Machine-learning estimates, not calculations

ML-r2SCAN+rVV10 gives P-3m1 MgCl2(0001) on R-3m AgScO2(0001) an ideal work of separation of 0.45 J/m². ML-r2SCAN+rVV10 gives R-3m RbTmS2(0001) on R-3m TlErS2(0001) an ideal work of separation of 0.81 J/m². ML-r2SCAN+rVV10 gives a film of hexagonal beryllium(10-11) on tetragonal dizirconium silicide (101) an ideal work of separation of 3.18 J/m². ML-r2SCAN+rVV10 predicts that P63/mmc Ta4AlC3(0001) on Im-3m Li(111) has an ideal work of separation of 2.14 J/m². ML-r2SCAN+rVV10 predicts that a film of cubic carbon(110) on monoclinic SrBi2O4(100) has an ideal work of separation of 0.75 J/m². ML-r2SCAN+rVV10 predicts that a film of cubic LaZn(110) on rhombohedral boron(01-12) (remark: this method failed a lab check: work of separation) has an ideal work of separation of 3.27 J/m². ML-r2SCAN+rVV10 predicts that a film of hexagonal Mo2GaC(10-10) on cubic copper tantalum sulfide (110) (remark: this method failed a lab check: work of separation) has an ideal work of separation of 0.99 J/m². ML-r2SCAN+rVV10 gives Fm-3m NbN(100) on Cmcm SnSe(111) (remark: this method failed a lab check: work of separation) an ideal work of separation of 1.21 J/m². ML-r2SCAN+rVV10 gives Ce(001) on Ti-ended Ti5Si3(10−11) (Mn5Si3 structure) (remark: this method has passed no lab check, and failed one on pairs that react) an ideal work of separation of 2.91 J/m². ML-r2SCAN+rVV10 predicts that a film of fcc cobalt(100) on fcc rhodium(110) has an ideal work of separation of 4.16 J/m². ML-r2SCAN+rVV10 predicts that Pm-3m Fe4N(100) on F-43m InAs(100) (remark: this method failed a lab check: work of separation) has an ideal work of separation of 2.8 J/m². ML-r2SCAN+rVV10 gives a film of stannite silver zinc tin sulfide (001) on titanium dioxide (112) [I4_1/amd] an ideal work of separation of 0.47 J/m². ML-r2SCAN+rVV10 predicts that a film of β-BaCu4S3(010) on cubic germanium(100) has an ideal work of separation of 0.88 J/m². ML-r2SCAN+rVV10 predicts that I4/mcm Ni2B(211) on R-3m RbDyO2(10-11) (remark: this method failed a lab check: work of separation) has an ideal work of separation of 0.75 J/m². ML-r2SCAN+rVV10 predicts that a film of cubic V3Sb(100) on tetragonal manganese(II) fluoride (100) (remark: this method failed a lab check: work of separation) has an ideal work of separation of 1.77 J/m². ML-r2SCAN+rVV10 predicts that a film of cubic TiW(100) [bcc (100)] on hexagonal LiPd(0001) has an ideal work of separation of 3.93 J/m².